These calculated values have been blurred a little, so none is exact

Crystal	System	Theory	Result
α-Al2O3	Ge_Al-Ti_Al pair	approximate HSE06	pair binding energy at total charge +1 0.49 eV
wurtzite GaN	nitrogen interstitial beside a Sc_Ga substitution	approximate HSE06	binding energy with the Fermi level at the conduction band's bottom 0.82 eV
4H-SiC	O_C-P_Si complex	approximate HSE06	complex binding energy for total charge +3 -1.26 eV
β-Ga2O3	Al_Ga substitutional defect paired with the Cl_O substitutional defect at nearest-neighbour distance	approximate HSE06	equilibrium binding energy at the host's own trapped hole's level 0.3 eV